Surrogate-model predictions

ML-predicted r2SCAN+rVV10 predicts that P-6m2 MoC(10-10) on I41/amd ScVO4(110) (remark: this method failed a lab check: work of separation) has a work per unit area to separate the interface into two free surfaces of 0.74 J m-2.
ML-predicted r2SCAN+rVV10 predicts that cubic cobalt aluminide (111) grown on hexagonal lead iodide (0001) (remark: this method failed a lab check: work of separation) has a work per unit area to separate the interface into two free surfaces of 1.06 J m-2.
ML-predicted r2SCAN+rVV10 gives hexagonal gallium nitride (10-10) grown on rhombohedral RbSmO₂ (10-14) a work per unit area to separate the interface into two free surfaces of 1 J m-2.
ML-predicted r2SCAN+rVV10 predicts that orthorhombic Bi₂MoO₆ (100) grown on orthorhombic sodium pentasulfide (110) has a work per unit area to separate the interface into two free surfaces of 0.53 J m-2.
ML-predicted r2SCAN+rVV10 predicts that B2 thorium monotelluride (110) grown on hexagonal magnesium diboride (10-11) has a work per unit area to separate the interface into two free surfaces of 1.84 J m-2.
ML-predicted r2SCAN+rVV10 gives cubic NiMnSb (100) grown on γ-Ni (111) a work per unit area to separate the interface into two free surfaces of 3.5 J m-2.
ML-predicted r2SCAN+rVV10 gives Cr(110) on VSi2(0001) (C40 structure) (remark: this method has passed no lab check, and failed one on pairs that react) a reversible work per unit area to separate the interface into two free surfaces of 4.71 J m-2.
ML-predicted r2SCAN+rVV10 gives hexagonal magnesium (0001) grown on cubic sodium chloride (100) (remark: this method failed a lab check: work of separation) a work per unit area to separate the interface into two free surfaces of 0.18 J m-2.